# Surrogate-model predictions for materials that may not exist

At the ML-r²SCAN+D3 level, As₁₀Sb₃₅Si₂₁Te₃₄ glass (remark: a learned potential made the glass) shows a formation energy per atom (ΔEf) of 0.1 eV/atom.